Calculated results with some random noise added

Crystal, Symmetry, Case, Functional, Remark, Result
ZrO2, P21/c, "Cl_O with a neighbouring V_O with charge +1, monoclinic", approximate r2SCAN, At the highest saddle the closed shell isn't the lowest electronic state, hopping barrier for long-range diffusion (within the (1 0 0) plane) 2.12 eV
Si, Fd-3m, "In_i [+1], diamond-cubic", approximate HSE06, -, migration barrier (in all three dimensions) 1.04 eV
wurtzite ZnO, -, Ag atom at an interstitial site [+1], approximate r2SCAN, -, migration enthalpy (within the (0 0 1) plane) 0.4 eV
SiGe, F-43m, "Ta(i)^0, ordered zinc-blende, unpaired electrons: 1", approximate r2SCAN, "If the spin changes on the way, to 3 unpaired electrons, the barrier in r2SCAN could be as low as 2.05 eV; If the spin changes on the way, to 3 unpaired electrons, the barrier in HSE06 could be as low as 2.01 eV", migration enthalpy (in all three dimensions) 2.04 eV
BeO, P63mc, "Cu_int carrying total charge +1, wurtzite", approximate HSE06, -, migration enthalpy (within the (0 0 1) plane) 0.84 eV
3C-SiC, -, diffusing Ge interstitials in charge state 0, approximate r2SCAN, -, hopping barrier for long-range diffusion (in all three dimensions) 2.04 eV
WSe2, -, "La on interstitial sites in the +3 charge state, bulk 2H", approximate r2SCAN, "r2SCAN's barrier changed by -0.38 eV from the smaller supercell to the larger, so it may not be converged in the cell's size", migration barrier (within the (0 0 1) plane) 1.51 eV
AlN, P63mc, "vacancy-mediated In diffusion, wurtzite, on Al's site, paired with a vacancy of Al, charge -3", approximate r2SCAN, -, rate-limiting migration barrier (within the (0 0 1) plane) 2.57 eV